crystal & symmetry & case & functional & remark & result \\
\hline
LaAuTeSe & Pbcm & - & ML-r²SCAN+rVV10 & - & hole eff. mass 0.49 m₀ \\
non-crystalline silicon strontium zinc oxide (Sr/(Si+Sr+Zn) = 0.29, Zn/(Si+Sr+Zn) = 0.06) & - & - & ML-r²SCAN+rVV10 & a learned potential made the glass & ΔE$_{form}$ -3.04 eV atom⁻¹ \\
amorphous Ti0.8Al0.2O0.76N0.76 on 4H-SiC & - & - & ML-r²SCAN with hybrid band edges & a learned potential made the glass; this method failed a lab check & conduction band offset ΔE$_{c}$ (positive if lower in the semiconductor) -0.80 eV \\
Ba$_{2}$CaC$_{6}$O$_{6}$N$_{6}$ & R$\bar{3}$ & (0001) facet & ML-r2SCAN & - & ionisation energy 5.71 eV \\
β-Al0.75In0.5Ga0.75O3/β-Al0.25Sc1.75O3 on β-Ga2O3(−201) & - & - & an ML model of a dielectric-dependent hybrid + spin-orbit coupling & this method failed a lab check & valence band offset ΔE$_{v}$ (positive if lower in the second layer) 0.30 eV \\
non-crystalline Se-Ge-S (42 at.% Ge and 6 at.% S, balance Se) & - & - & an ML model of a learned potential & - & density 4.38 g/cc \\
zinc selenide (110) with a zinc hexafluorostannate (01$\bar{1}$2) overlayer & - & - & ML-r²SCAN+rVV10 with HSE06 band edges & - & valence band offset ΔE$_{v}$ (positive if lower in the substrate) -5.04 eV \\
BaSrZrO$_{4}$ & I4mm & - & ML-r2SCAN & - & clamped-ion dielectric permittivity ε(∞) 4.01 \\